amorphous gallium-silicon-selenium (10 at.% Ga, 5 at.% Si and 85 at.% Se) was studied in ML-r2SCAN+D3 (remark: a learned potential made the glass), where its energy of formation equals -0.13 eV/atom. amorphous Al-Si-La-O (cation ratio Al:Si:La = 39:37:24) was studied in ML-r²SCAN (remark: a learned potential made the glass), where its energy of formation equals -3.22 eV/atom. amorphous gallium-indium-tellurium-sulfur (14 at.% Ga, 11 at.% In, 40 at.% Te and 35 at.% S) was studied in ML-r2SCAN+D3 (remark: a learned potential made the glass), where its energy of formation equals -0.34 eV/atom. amorphous Sb48Y32Al20 oxynitride with 11% N was studied in ML-r²SCAN (remark: a learned potential made the glass), where its energy of formation equals -2.44 eV/atom. Within ML-r²SCAN, amorphous Si15.9Ta15.2Mg5.9O37.8N25.2 (remark: a learned potential made the glass) is found to have an energy of formation of -2.10 eV/atom. amorphous La59As23Ta10Si8 oxide was studied in ML-r²SCAN (remark: a learned potential made the glass), where its energy of formation equals -3.20 eV/atom. Within ML-r2SCAN+D3, amorphous silicon-arsenic-selenium (20 at.% Si, 37 at.% As and 43 at.% Se) (remark: a learned potential made the glass) is found to have an energy of formation of -0.15 eV/atom. Within ML-r²SCAN, amorphous Si46Sr37Al17 oxynitride with 37% N (remark: a learned potential made the glass) is found to have an energy of formation of -2.40 eV/atom.